Estimates, from a fitted model

ML-estimated band gap [eV]
RbZrVO₅: 2.84
FeH₃Si₃O₆ (P6₃, No. 173): 4.48
GdN0.92P0.08: 1.13
Rb₂HfCl₆: 5.25
CaSnSe2: 1.07
Ca2YbGaSe5: 1.90
In₁.₄₆Cu₀.₅₄Se₂.₆₅: 1.04
Ba0.5Sr0.5Cr2O4: 2.51